Machine-learning estimates, not calculations

formula & case & method & association energy for (Mn$_{\mathrm{Hf}}$-S$_{\mathrm{O}}$)[2−] from Mn$_{\mathrm{Hf}}$[2−] + S$_{\mathrm{O}}$[0] (positive = bound) [eV] \\
\hline
m-hafnia & Mn$_{\mathrm{Hf}}$-S$_{\mathrm{O}}$ & estimated HSE06 & 0.94 \\